Estimates, from a fitted model

Columns: ML-estimated ionisation energy [electronvolts]; ML-estimated Debye temperature [kelvins]
Rb2NaRh(CaN)6 (No. 14) = 2.03, 327